Machine-learning estimates, not calculations

| crystal | symmetry | case | method | result |
|---|---|---|---|---|
| monoclinic ZrO2 | - | complex of substitutional Ti on the Zr sublattice and W on the Zr site | estimated HSE06 | neutral complex dissociation energy 0.16 eV |
| silicon | - | 1NN complex of an interstitial F atom with the Fe_i defect | ML-HSE06 | binding energy (positive if they attract) (F_i(+1) + Fe_i(0) → F_i–Fe_i(+1)) 0.45 eV |
| CuAu-I ordered InGaAs2 | P-4m2 | Zn replacing a Ga atom beside a N atom occupying an As site, an ordered alloy | ML-predicted HSE06 | binding energy in the neutral charge state 0.21 eV |
| tetragonal SnO | - | nearest-neighbor pair of potassium in place of one tin atom and substitutional hafnium on the tin sublattice | ML-HSE06 | binding energy at E_F = the valence band's top 0.01 eV |